Surrogate-model predictions

When a single N interstitial as a nearest neighbour of F at an interstitial site in monoclinic HfO2 is calculated with estimated HSE06, the binding energy (positive if they attract) (F_i(-1) + N_i(-1) → F_i–N_i(-2)) is 0.18 eV.